At the ML-r²SCAN with HSE06 band edges level, aluminum on the silicon site (Al_{Si}) in Sr₁₆SnSi₇O₃₂ (space group P1̄) (at the defect's most favorable μ limit) (remark: further charges may be stable) shows an E_form at the VBM (q = -1) of 2.54 eV.

At the ML-r²SCAN+rVV10 with HSE06 band edges level, vanadium on the antimony site in Ga₂AlSb₃ (gallium aluminum antimonide) (space group I4̄m2) (at the defect's most favorable μ limit) (remark: further charges may be stable) shows an E_form at the VBM (q = -1) of 2.47 eV.

According to ML-r²SCAN with HSE06 band edges, interstitial H in ZnIn4Sb4S (space group R3m) (in the growth that favours it most) (remark: further charges may be stable) has an E_form at the VBM (q = -1) of 2.05 eV.

At the ML-r²SCAN+rVV10 with HSE06 band edges level, Cr on Cd's site in MgCd2ZnTe4 (space group I-4) (in the growth that favours it most) (remark: further charges may be stable) shows an E_form at the VBM (q = -1) of 2.45 eV.

According to ML-r²SCAN with HSE06 band edges, a radium vacancy defect (Vac_{Ra}) in Ra₃(AsO₄)₂ (space group R3̄m) (at the defect's most favorable μ limit) (remark: further charges may be stable) has an E_form at the VBM (q = -1) of 4.33 eV.

At the ML-r²SCAN with HSE06 band edges level, magnesium on the bismuth site (Mg_{Bi}) in Bi₂O₃ (bismuth oxide) (space group P2₁/c) (at the defect's most favorable μ limit) (remark: further charges may be stable) shows an E_form at the VBM (q = -1) of 2.67 eV.

At the ML-r²SCAN with HSE06 band edges level, nitrogen on the oxygen site (N_{O}) in TiSnO₄ (titanium tin oxide) (space group I4₁md) (at the defect's most favorable μ limit) (remark: further charges may be stable) shows an E_form at the VBM (q = -1) of 4.59 eV.

According to ML-r²SCAN with HSE06 band edges, Ca on Sr's site in Sr6Ca3Al2BN9 (space group Cm) (in the growth that favours it most) (remark: further charges may be stable) has an E_form at the VBM (q = -1) of 2.59 eV.

According to ML-r²SCAN+rVV10 with HSE06 band edges, chlorine on the selenium site (Cl_{Se}) in ZnIn₂Se₂S₂ (space group P1) (at the defect's most favorable μ limit) (remark: further charges may be stable) has an E_form at the VBM (q = -1) of 3.37 eV.

According to ML-r²SCAN with HSE06 band edges, sulfur on the phosphorus site (S_{P}) in MgP₂ (magnesium phosphide) (space group Pna2₁) (at the defect's most favorable μ limit) (remark: further charges may be stable) has an E_form at the VBM (q = -1) of 3.63 eV.

At the ML-r²SCAN with HSE06 band edges level, beryllium on the hafnium site (Be_{Hf}) in Hf₃GeO₈ (space group P4̄3m) (at the defect's most favorable μ limit) (remark: further charges may be stable) shows an E_form at the VBM (q = -1) of 5.79 eV.

According to ML-r²SCAN with HSE06 band edges, a strontium vacancy defect (Vac_{Sr}) in Sr₆SnO₈ (strontium tin oxide) (space group Fm3̄m) (at the defect's most favorable μ limit) (remark: further charges may be stable) has an E_form at the VBM (q = -1) of 4.39 eV.

According to ML-r²SCAN with HSE06 band edges, a nitrogen vacancy defect (Vac_{N}) in BeGeN₂ (space group Pna2₁) (at the defect's most favorable μ limit) (remark: further charges may be stable) has an E_form at the VBM (q = -1) of 6.56 eV.

At the ML-r²SCAN+rVV10 with HSE06 band edges level, samarium on the cadmium site (Sm_{Cd}) in ordered Mg₀.₂₅Cd₀.₇₅S (space group P4̄3m) (at the defect's most favorable μ limit) (remark: further charges may be stable) shows an E_form at the VBM (q = -1) of 5.22 eV.

At the ML-r²SCAN+rVV10 with HSE06 band edges level, arsenic on the sulfur site (As_{S}) in BiInS₃ (bismuth indium sulfide) (space group P2₁/m) (at the defect's most favorable μ limit) (remark: further charges may be stable) shows an E_form at the VBM (q = -1) of 1.99 eV.

According to ML-r²SCAN with HSE06 band edges, N on S's site in Ag2ZnSiS4 (space group Pmn21) (in the growth that favours it most) (remark: further charges may be stable) has an E_form at the VBM (q = -1) of 3.44 eV.